Estimates for ideal, clean interfaces

Compound & Method & Remark & Work of separation [J/m²] \\
\hline
film of Li (110) on AlF3 (10−10) & estimated r2SCAN+rVV10 & this method failed a lab check: a work of adhesion's change between two substrates & 1.54 \\
NiGe (001) [Pnma] on TiAl (110) [P4/mmm] & estimated r2SCAN+rVV10 & - & 2.83 \\
PbSe (110) [Fm-3m] on LaOS (201) [Cmce] & estimated r2SCAN+rVV10 & - & 0.71 \\
Cu3Au (100) [Pm-3m] on LaRh (010) [Cmcm] & estimated r2SCAN+rVV10 & - & 2.4 \\
Pbcn W2C(101) on Pm-3m SrMg(110) & estimated r2SCAN+rVV10 & - & 2.58 \\
PtSi (011) [Pnma] on CaMg2Sb2 (10-11) [P-3m1] & estimated r2SCAN+rVV10 & this method failed a lab check: work of separation & 1.21 \\
BaAg2 (011) [Imma] on GaN (10-10) [P63mc] & estimated r2SCAN+rVV10 & this method failed a lab check: work of separation & 1.28 \\
Fe3O4 (111) [Fd-3m] on Ru (0001) [P63/mmc] & estimated r2SCAN+rVV10 & - & 3.18 \\
Pm-3m NbRh3(110) on Pm-3m BaSnO3(100) & estimated r2SCAN+rVV10 & this method failed a lab check: work of separation & 2.53 \\
film of Cu (001) on ZrSi (210) & estimated r2SCAN+rVV10 & this method has passed no lab check, and failed one on pairs that react & 3.04 \\
Ti6O (10-10) [P-31c] on RbBr (100) [Fm-3m] & estimated r2SCAN+rVV10 & this method failed a lab check: work of separation & 0.66 \\
ZrSi2 (021) [Cmcm] on TbZn (111) [Pm-3m] & estimated r2SCAN+rVV10 & - & 2.64 \\
P-31m Ta2N(0001) on Pm-3m ScPt(110) & estimated r2SCAN+rVV10 & - & 3.72 \\
P63/mmc Co(10-10) on P4/mbm Hf3Ge2(110) & estimated r2SCAN+rVV10 & - & 4.08 \\
ErMg (110) [Pm-3m] on Y2O3 (110) [Ia-3] & estimated r2SCAN+rVV10 & this method failed a lab check: work of separation & 1.89 \\
Ir(001) on Ti-ended Ti5Si3(10−11) (Mn5Si3 structure) & estimated r2SCAN+rVV10 & this method has passed no lab check, and failed one on pairs that react & 6.02 \\
P63/mmc Ti(10-10) on P-3m1 Pr2O3(0001) & estimated r2SCAN+rVV10 & this method failed a lab check: work of separation & 2.17 \\
film of Os (0001) on GaPO4 (01−12) & estimated r2SCAN+rVV10 & this method failed a lab check: a work of adhesion's change between two substrates & 1.31 \\
HfSi2 (010) [Cmcm] on CaSO4 (010) [Cmcm] & estimated r2SCAN+rVV10 & this method failed a lab check: work of separation & 0.62 \\
SrSn (010) [Cmcm] on Ba2TiSi2O8 (100) [P4bm] & estimated r2SCAN+rVV10 & this method failed a lab check: work of separation & 0.8 \\
film of Cu3Au (111) on BaF2 (111) & estimated r2SCAN+rVV10 & this method failed a lab check: a work of adhesion's change between two substrates & 0.5 \\
CoGa (110) [Pm-3m] on WC (11-20) [P-6m2] & estimated r2SCAN+rVV10 & - & 3.89 \\
Pm-3m ErMg(111) on Fm-3m Cu(100) & estimated r2SCAN+rVV10 & - & 2.78 \\
P-6m2 MoP(10-11) on Pm-3m MgPd(110) & estimated r2SCAN+rVV10 & - & 2.86 \\
Fm-3m ScB12(111) on P6/mmm ZrB2(10-11) & estimated r2SCAN+rVV10 & - & 4.65 \\
Pd3Sn (110) [Pm-3m] on KI (110) [Fm-3m] & estimated r2SCAN+rVV10 & this method failed a lab check: work of separation & 0.85 \\
Ir3Si (001) [I4/mcm] on NbRh3 (100) [Pm-3m] & estimated r2SCAN+rVV10 & - & 7.16 \\
TiAl (110) [P4/mmm] on Nb2GaC (0001) [P63/mmc] & estimated r2SCAN+rVV10 & - & 4.45 \\
Pm-3m Sc3InN(110) on Cmcm FeAl6(001) & estimated r2SCAN+rVV10 & - & 2.42 \\
W (100) [Pm-3n] on YN (100) [Fm-3m] & estimated r2SCAN+rVV10 & this method failed a lab check: work of separation & 3.47 \\
Pm-3m LuPd(110) on Cmcm ZrSi(010) & estimated r2SCAN+rVV10 & - & 2.58 \\
P-3m1 Ge2As2Te5(0001) on P41212 SiO2(001) & estimated r2SCAN+rVV10 & - & 0.67 \\